Estimates for ideal, clean interfaces

We ran estimated r2SCAN+rVV10 on hexagonal GaN(11-20) covered by cubic C(110) and found that its W_sep is 2.44 J m⁻².
We ran estimated r2SCAN+rVV10 on P-62m TaN(10-10) on P63/mmc MgMoN2(0001) (remark: this method failed a lab check: work of separation) and found that its W_sep is 3.99 J m⁻².
When R-3m Pt3Te4(0001) on Cc Cu2SiS3(010) is calculated with estimated r2SCAN+rVV10 (remark: this method failed a lab check: work of separation), the W_sep is 0.29 J m⁻².
When C2/m Gd3BiO3(001) on R-3m RbLaSe2(0001) is calculated with estimated r2SCAN+rVV10, the W_sep is 0.52 J m⁻².
When hexagonal Cd(10-10) covered by hexagonal ZrNi3(10-10) is calculated with estimated r2SCAN+rVV10, the W_sep is 2.81 J m⁻².
When perovskite GdScO3(100) covered by cubic LuNiSb(110) is calculated with estimated r2SCAN+rVV10, the W_sep is 1.37 J m⁻².
We ran estimated r2SCAN+rVV10 on tetragonal TiAl3(001) covered by rhombohedral Ti8C5(01-12) and found that its W_sep is 3.09 J m⁻².
We ran estimated r2SCAN+rVV10 on Fm-3m PtSn2(111) on Fm-3m Ag(100) and found that its W_sep is 1.48 J m⁻².
We ran estimated r2SCAN+rVV10 on cubic CuBr(111)A covered by bcc Ta(111) (remark: this method failed a lab check: work of separation) and found that its W_sep is 2.73 J m⁻².
We ran estimated r2SCAN+rVV10 on cubic NaCl(100) covered by hexagonal Ta2AlC(0001) (remark: this method failed a lab check: work of separation) and found that its W_sep is 0.45 J m⁻².
When hexagonal Cr2AlC(0001) covered by CsCl-type SmRh(110) is calculated with estimated r2SCAN+rVV10, the W_sep is 3.76 J m⁻².
We ran estimated r2SCAN+rVV10 on tetragonal Li2CN2(101) covered by hexagonal NiAs(10-10) (remark: this method failed a lab check: work of separation) and found that its W_sep is 0.37 J m⁻².